Approximate values from a learned model for possibly hypothetical materials (not first-principles results).

GaSbTe2Pt8 (space group Cmc21, no. 36)
functional: ML-r²SCAN
E_form: -0.3 eV/atom

cubic ScN(100) on a TaN(10-11) [P-62m] substrate
functional: ML-r2SCAN+rVV10
remark: this method failed a lab check
ideal work of separation (W_sep): 1.9 J/m²

orthorhombic Y3Ge5(011) on a rhombohedral Ni3Se2(10-11) substrate, fit 2
functional: ML-r2SCAN+rVV10
remark: this method failed a lab check
ideal work of separation (W_sep): 1.5 J/m²

amorphous BeO on GaSb
functional: ML-r2SCAN with hybrid band edges
remark: a learned potential made the glass; this method failed a lab check
conduction band lineup (BeO measured from GaSb): 3.7 eV

monolayer MoTe2 on Pt(111)
functional: ML-r2SCAN+rVV10 with HSE06 band edges
remark: this method failed a lab check
n-type SBH: 0.9 eV

Bi (space group R-3m), dilute Se solute
functional: ML-r2SCAN+rVV10
enthalpy of solution from the pure element: -0.1 eV

TlMoF4 (space group C2/c), (100) surface, from the bulk band edges
functional: ML-r2SCAN+U
IP: 5.2 eV

Y3Au2/AlN(000-1) interface
functional: ML-r²SCAN
interface energy: 1.2 J/m²

strontium manganese hafnium oxide Sr3MnHf2O9 (space group P-3m1, no. 164)
functional: ML-r2SCAN+U
E_form: -3.3 eV/atom

cubic AlP(110)/tetragonal Ga2Te5(101) heterojunction
functional: ML-r2SCAN+rVV10 with HSE06 band edges
valence band lineup (AlP measured from Ga2Te5): -0.6 eV

melt-quenched amorphous silicon-selenium-sulfur (14 at.% Si, 79 at.% Se and 7 at.% S)
functional: ML-r2SCAN+D3
remark: a learned potential made the glass
formation energy per atom: -0.1 eV/atom

cadmium tin phosphide CdSnP2 (space group I-42d, no. 122), point defect H_i
functional: ML-HSE06
remark: further charges may be stable
donor level (+/0) above E_v: 1.2 eV

Nd-Ga-In compound Nd3Ga2In3 (space group Cmcm, no. 63)
functional: ML-r²SCAN
B_0: 63 GPa

lithium aluminum molybdenum oxide LiAlMo4O8 (space group F-43m, no. 216)
functional: ML-r2SCAN+U
shear modulus μ: 53 GPa

Nb-Ru-Os-Au compound Nb12Ru12Os5Au3 (space group Im-3, no. 204)
functional: ML-r²SCAN
E_form: -0.2 eV/atom

Sr3Sn3B10O24 (space group R-3)
functional: ML-r²SCAN
effective mass of holes: 10 m₀